Machine-learning estimates, not calculations

ML-r2SCAN+rVV10 run on ZrTe2 (0001) (P-3m1) on top of LaOF (101) (P4/nmm) (remark: this method failed a lab check: work of separation) finished: interface separation energy = 0.4 J/m2
ML-r2SCAN+rVV10 run on K2O (110) (Fm-3m) on top of CuGaS2 (110) (I-42d) finished: interface separation energy = 1.4 J/m2
ML-r2SCAN+rVV10 run on RbHoSe2 (0001) (R-3m) on top of KI (100) (Fm-3m) finished: interface separation energy = 0.2 J/m2
ML-r2SCAN+rVV10 run on La2O2Se (0001) (P-3m1) on top of CdS (10-10) (P6_3mc) finished: interface separation energy = 0.9 J/m2
ML-r2SCAN+rVV10 run on Al (110) (Fm-3m) on top of Ti2O (01-11) (P-3m1) finished: interface separation energy = 2.3 J/m2
ML-r2SCAN+rVV10 run on TaB2 (10-12) (P6/mmm) on top of CaAl4O7 (11-1) (C2/c) (remark: this method failed a lab check: work of separation) finished: interface separation energy = 1.9 J/m2
ML-r2SCAN+rVV10 run on FePd (001) (P4/mmm) on top of InAs (100) (F-43m) (remark: this method failed a lab check: work of separation) finished: interface separation energy = 2.7 J/m2
ML-r2SCAN+rVV10 run on Pd3B (001) (Pnma) on top of Ag (111) (Fm-3m) finished: interface separation energy = 2.4 J/m2